BaSrCaH4F2 [Pna2_1] | ML-r2SCAN (remark: without LO-TO splitting) | maximum zone-center phonon frequency (no LO-TO splitting) 1023 cm^-1
Hf6Mg3Zr19Sb9As4 [P4/nmm] | ML-r2SCAN (remark: without LO-TO splitting) | maximum zone-center phonon frequency (no LO-TO splitting) 289 cm^-1
SeS2 [P212121] | ML-r²SCAN+rVV10 (remark: without LO-TO splitting) | maximum zone-center phonon frequency (no LO-TO splitting) 467 cm^-1
LiSO3F [C2/m] | ML-r2SCAN (remark: without LO-TO splitting) | maximum zone-center phonon frequency (no LO-TO splitting) 1314 cm^-1
Sr2PaN3 [C2/m] | ML-r2SCAN (remark: without LO-TO splitting) | maximum zone-center phonon frequency (no LO-TO splitting) 568 cm^-1
GaInSb2 [P-4m2] | ML-r²SCAN+rVV10 (remark: without LO-TO splitting) | maximum zone-center phonon frequency (no LO-TO splitting) 209 cm^-1
Mg4As2S [Fd-3m] | ML-HSEsol (remark: without LO-TO splitting) | maximum zone-center phonon frequency (no LO-TO splitting) 360 cm^-1
Tc2AsAlGeSi [P4mm] | ML-HSEsol (remark: without LO-TO splitting) | maximum zone-center phonon frequency (no LO-TO splitting) 437 cm^-1
La(SeO4)Cl [C2/m] | ML-r2SCAN (remark: without LO-TO splitting) | maximum zone-center phonon frequency (no LO-TO splitting) 943 cm^-1
CoThCl6 [P21/c] | ML-r²SCAN+U (remark: without LO-TO splitting) | maximum zone-center phonon frequency (no LO-TO splitting) 311 cm^-1
Ca4Cd3ZnHf8O24 [Pmc21] | ML-r2SCAN (remark: without LO-TO splitting) | maximum zone-center phonon frequency (no LO-TO splitting) 788 cm^-1
Ca2Ge3O8 [C2/m] | ML-r²SCANh (remark: without LO-TO splitting) | maximum zone-center phonon frequency (no LO-TO splitting) 745 cm^-1
Rb2Y2Al2OS6 [P-31m] | ML-r2SCAN (remark: without LO-TO splitting) | maximum zone-center phonon frequency (no LO-TO splitting) 671 cm^-1
defect chalcopyrite manganese gallium sulfide | ML-r2SCAN (remark: without LO-TO splitting) | maximum zone-center phonon frequency (no LO-TO splitting) 361 cm^-1
TmInN2 [R-3m] | ML-r2SCAN (remark: without LO-TO splitting) | maximum zone-center phonon frequency (no LO-TO splitting) 547 cm^-1
tristrontium aluminate (Sr3Al2O6) [I4/mmm] | ML-PBE0 (remark: without LO-TO splitting) | maximum zone-center phonon frequency (no LO-TO splitting) 721 cm^-1